Estimates, from a fitted model

# ML-estimated Debye temperature [K]; ML-estimated mean atomic volume [Å³]
Ta5N2Al is 350 13.7
Dy5AuPb3 is 180 27
Re7Cu3 is 390 14.0
CdTiRu1.9Ni0.1Sb2 is 280 19.1
NbPtIn is 290 19.7
Na0.9Ba0.1 is 150 43
LaY3Rh is 180 29
YPtSn0.9In0.1 is 260 21
DyCo4Bi12 is 160 25
Ba0.92Ni4Sn8.12Sb3.88 is 260 23
CsCdAgI2Br2 is 96 38
La0.17Ni0.6Co3.4Sb11.64 is 300 23
Pt0.1V0.9 (Im-3m) is 410 13.9
CsAlS2 (No. 15) is 180 30
Cu3Ir4O12 is 370 10.6
CaAs2Cu2 is 280 17.8
TlGa2 (No. 191) is 130 22
SrGe4 is 270 22
Sc2NbB2Pd5 is 320 14.1
Fe0.54Ni0.46 is 410 11.5
Ce2Re3Si1.25Ge3.75 is 280 18.3
ZrZn1.9Si0.1 is 350 16.7
LaNi2P1.42Ge0.58 is 390 16.1
MnNiAs is 290 13.8
Cl2Os2O7 is 160 18.4
TlCeTeSe (No. 166) is 160 33
Br0.7Cl0.3 is 120 32
CuZn2SbO4 is 310 13.9
CoAg is 280 14.3
CuFe1.89Mn0.11B2 is 560 9.2
Cd2Si5Ni3As10 is 280 19.7
Sn6Ta6Y (No. 191) is 320 21